1. lithium indium disulfide (LiInS2) in No. 227, (100) surface: ML-r²SCAN ionization potential 5.9 eV
2. Sr4ScTaO8 in Cmmm, (010) surface: ML-r²SCAN+rVV10 ionization potential 4.0 eV
3. AlGaIn2P4 in No. 121, (001) surface: ML-r²SCAN ionization potential 5.1 eV
4. Eu2Sr2O7 in No. 198, (100) surface: ML-r²SCAN ionization potential 4.1 eV